Predictions of a model fitted to DFT for known or invented materials (not calculations)

Q: What does ML-r²SCAN with HSE06's shift give for a-Ge43Ga13Te44 (remark: a learned potential made the glass; this method failed a lab check)?
A: The estimated band gap energy by the Tauc method is 0.50 eV.

Q: What does ML-r²SCAN with HSE06's shift give for amorphous Sb82Al18 oxide (remark: a learned potential made the glass; this method failed a lab check)?
A: The estimated band gap energy by the Tauc method is 3.01 eV.